{"formula": "β-AlxIn1−xGaO3 (x = 0.75)/β-AlGaO3 heterojunction on a (010) β-AlIn0.5Ga0.5O3 substrate", "xc": "an ML model of a dielectric-dependent hybrid + spin-orbit coupling", "remark": "this method failed a lab check", "VBO (β-Al0.75In0.25GaO3 relative to β-AlGaO3) [eV]": 0.02}
{"formula": "amorphous La46Nb29Hf25 oxide", "xc": "ML-DFT-r2SCAN", "remark": "a learned potential made the glass", "static relative permittivity": 22.5}
{"formula": "La2InSe", "sg": "P3m1", "xc": "ML-r2SCAN+rVV10", "heat of formation [eV per atom]": -1.37}
{"formula": "CaPdGaSn", "sg": "R3m, No. 160", "xc": "ML-DFT-r2SCAN", "plasma frequency ωp [eV]": 4.99}
{"formula": "Ra2NdAsO6 (11-1) surface", "sg": "P21/c, No. 14", "case": "from the bulk band edges", "xc": "ML-DFT-HSE06", "remark": "4f levels left out", "E_vac − E_VBM [eV]": 5.23}
{"formula": "Hf2MoAu", "sg": "Fm-3m", "case": "(311) surface", "xc": "an ML model of the study of adsorption in HSE06 (starting from r2SCAN's structures)", "HSE06-calculated hydrogen adsorption energy ΔE_H [eV]": -1.05}
{"formula": "C6H10ZnN4O8S2", "sg": "P21/c, No. 14", "xc": "ML-DFT-HSE06", "predicted band gap Eg [eV]": 5.92}
{"formula": "La4Si2Ni25Ge3B6", "sg": "P3m1, No. 156", "xc": "ML-DFT-r2SCAN", "predicted band gap Eg [eV]": 0.00}
{"formula": "Ta4MoRh", "sg": "Cmmm, No. 65", "xc": "ML-DFT-r2SCAN", "incompressibility [GPa]": 236}
{"formula": "Zn0.52Sn0.25Al0.19Ga0.04Ox glass", "xc": "ML-r2SCAN+rVV10", "remark": "a learned potential made the glass", "volumetric mass density [g/cm³]": 5.48}
{"formula": "Li6NbZn4CuS10", "sg": "P21/c", "case": "at 300 K", "xc": "ML-DFT-r2SCAN", "isotopically pure κph [W/(m K)]": 1.79}
{"formula": "NdCu2LiO4", "sg": "P-3m1, No. 164", "xc": "ML-HSEsol", "heat of formation [eV per atom]": -1.74}